Machine-learning estimates, not calculations

Crystal, Functional, Remark, Work of separation [J/m²]
P-4m2 AlGaAs2(100) [zincblende (110)] on P4/nmm BiOCl(001), surrogate r²SCAN+rVV10, -, 0.34
lead (111)/TiO2-terminated cubic perovskite-structured strontium titanate (001) interface, surrogate r²SCAN+rVV10, this method failed a lab check: a work of adhesion's change between two substrates, 0.56
gallium fluoride (011̄2)/LiTa₃O₈ (110) stack, surrogate r²SCAN+rVV10, -, 0.78
R-3m CuGaO2(01-12) on Fm-3m CrN(100), surrogate r²SCAN+rVV10, -, 2.35
Pm-3m RuAl(110) on P6/mmm AlB2(10-11), surrogate r²SCAN+rVV10, -, 4.03
Pm-3m FeCo(110) on Cmcm ScGe2(021), surrogate r²SCAN+rVV10, -, 3.08
aluminum diboride (0001)/Ba₃P₄ (010) stack, surrogate r²SCAN+rVV10, this method failed a lab check: work of separation, 1.21
Nb₄AlC₃ (0001)/Sc₃InN (110) stack, surrogate r²SCAN+rVV10, -, 2.19
aluminum (111)/molybdenum (100) stack, surrogate r²SCAN+rVV10, -, 4.58
terbium arsenide (100)/LiAlGe (110) stack, surrogate r²SCAN+rVV10, this method failed a lab check: work of separation, 1.11
I4/mcm Co2B(101) on R-3m RbTmS2(10-11), surrogate r²SCAN+rVV10, this method failed a lab check: work of separation, 1.11
P4/mmm CoPt(100) on I4/mmm TiH2(112), surrogate r²SCAN+rVV10, -, 3.56
nickel disilicide (110)/CoPt (001) stack, surrogate r²SCAN+rVV10, -, 4.14
iridium (110)/iron diphosphide (010) stack, surrogate r²SCAN+rVV10, this method failed a lab check: work of separation, 4.17
Fm-3m LuS(100) on I4/mmm Sr2ZnN2(110), surrogate r²SCAN+rVV10, this method failed a lab check: work of separation, 1.46
ruthenium (101̄1)/chromium (110) stack, surrogate r²SCAN+rVV10, -, 5.21
LaZn₅ (101̄0)/Bi₂GeO₅ (100) stack, surrogate r²SCAN+rVV10, this method failed a lab check: work of separation, 2.29
Fm-3m VH2(111) on I4/mmm Bi2O2Te(101), surrogate r²SCAN+rVV10, this method failed a lab check: work of separation, 0.65
CuAu₃ (100)/ruthenium diboride (110) stack, surrogate r²SCAN+rVV10, -, 3.11
scandium (0001)/lithium metasilicate-structured lithium metasilicate (100) interface, surrogate r²SCAN+rVV10, this method failed a lab check: a work of adhesion's change between two substrates, 1.12
hafnium disilicide (001)/cubic lanthanum (111) stack, surrogate r²SCAN+rVV10, -, 2.75
cobalt monoboride (001)/lithium niobite (0001) stack, surrogate r²SCAN+rVV10, this method failed a lab check: work of separation, 1.38
aluminum (111)/gallium oxide (0001) (corundum type) interface, surrogate r²SCAN+rVV10, this method failed a lab check: a work of adhesion's change between two substrates, 1.69
barium (110)/β-YF3-structured yttrium fluoride (111) interface, surrogate r²SCAN+rVV10, this method failed a lab check: a work of adhesion's change between two substrates, 0.75
thorium mononitride (111)/aluminum fluoride (0001) stack, surrogate r²SCAN+rVV10, this method failed a lab check: work of separation, 1.91
I41/amd YSi2(001) on Fd-3m MgCu2(110), surrogate r²SCAN+rVV10, -, 2.72
SrTiN₂ (001)/mercuric iodide (001) stack, surrogate r²SCAN+rVV10, -, 0.48
titanium ditelluride (0001)/SrGa₄ (101) stack, surrogate r²SCAN+rVV10, -, 0.91
ZrMo₂ (110)/TaRu (101) stack, surrogate r²SCAN+rVV10, -, 4.85
Cu₃Au (111)/gallium oxide (0001) (corundum type) interface, surrogate r²SCAN+rVV10, this method failed a lab check: a work of adhesion's change between two substrates, 1.44
YIr₂ (111)/MgAg (111) stack, surrogate r²SCAN+rVV10, -, 3.21
Pm-3m AuZn(100) on F-43m GaP(110), surrogate r²SCAN+rVV10, this method failed a lab check: work of separation, 1.54